Estimates, from a fitted model

Columns: ML-estimated coefficient of thermal expansion [10⁻⁶/K]; ML-estimated volume per atom [Å³ per atom]; ML-estimated formation enthalpy per atom [eV/atom]
Ho0.92Tb0.08TaO4 (holmium terbium tantalum oxide), 8.6 12.27 -3.6
V2Cd3O8 (vanadium cadmium oxide), 10.9 12.93 -2.0
Mn0.25Co0.75B2, 10.1 7.59 -0.25
Rb3LiSn6Cl16, 31.1 29.0 -1.5
Ti3Si, 9.7 15.87 -0.52
BaAl2SnSe6 (barium aluminum tin selenide), 11.3 27.7 -1.2
Na2CdSe2O8, 20.3 13.74 -1.3
TbCoRh4, 9.7 15.94 -0.30
Fe1.3Cr0.7N0.658C0.262 [P-31m], 11.6 9.67 -0.20
CsBaH3 (cesium barium hydride), 20.3 25.0 -0.48
ordered TiIn0.5Al0.5, 11.2 17.67 -0.31
Ti0.6Nb0.4O2 [P42/mnm], 8.4 10.89 -3.1
Ba0.6Sr0.4SO4, 19.1 13.76 -2.5
LaCr0.9Mg0.1O3, 8.8 11.72 -3.2
SbIr, 8.7 18.86 -0.33
Hf2TeN, 9.7 17.52 -1.4
YbGeRh2, 11.5 15.76 -0.9
NaH2 (sodium hydride) [I4/mmm], 50.1 11.94 -0.20
PrTi3N5 (praseodymium titanium nitride), 9.6 11.49 -1.7
Ca4ScBi3O10 (calcium scandium bismuth oxide), 11.1 15.25 -2.5
Al2.01TiO4.67Br1.33H0.43, 9.7 13.60 -2.9
F4KTl, 26.1 15.61 -2.3
Mg0.29Co0.71Cr2O4 (magnesium cobalt chromium oxide), 6.9 10.31 -2.3
KLu(WS4)2, 16.8 25.1 -1.0